Surrogate-model predictions

Within surrogate DFT (r2SCAN), vacancy-mediated As diffusion on the O sublattice in HfO₂ [P2₁/c] (monoclinic, q=-1) is found to have a migration barrier of 3.21 eV.
Within ML-predicted hybrid DFT (HSE06), the H interstitial paired with the N interstitial in GaAs is found to have a complex binding energy for Fermi energy at mid-gap (energy cost of separating the pair) of 1.91 eV.
Within ML-estimated hybrid DFT (HSE06), a substitutional In impurity at the Al site paired with a substitutional Mn impurity at the Al site in AlN (remark: shallow levels aren't counted) is found to have an acceptor level (0/−1) above Ev of 2.38 eV.
Bi on Ge's site next to Pt on Ge's site in diamond-cubic Ge [Fd-3m] was studied in ML-estimated hybrid DFT (HSE06), where its complex binding energy for Fermi energy at mid-gap (energy cost of separating the pair) equals 0.4 eV.
A substitutional I impurity at the O site paired with a substitutional Si impurity at the Y site in cubic Y₂O₃ was studied in ML-estimated hybrid DFT (HSE06) (remark: shallow levels aren't counted), where its transition level (+4/+2) below Ec equals 5.16 eV.
Within estimated hybrid DFT (HSE06), Mo on Zn's site next to N on S's site in zinc-blende ZnS [F-43m] is found to have a complex binding energy for (Mo_Zn–N_S)⁻¹ from Mo_Zn⁰ + N_S⁻¹ (energy cost of separating the pair) of 0.46 eV.
A substitutional Ga impurity at the Zn site paired with a substitutional Ge impurity at the Zn site in ZnO was studied in estimated hybrid DFT (HSE06) (remark: shallow levels aren't counted), where its double donor level (+2/+1) above Ev equals 2.01 eV.
A substitutional Li impurity at the B site paired with a substitutional Si impurity at the B site in h-BN was studied in ML-predicted hybrid DFT (HSE06), where its complex binding energy for (Li_B–Si_B)⁻³ from Li_B⁻² + Si_B⁻¹ (energy cost of separating the pair) equals -0.14 eV.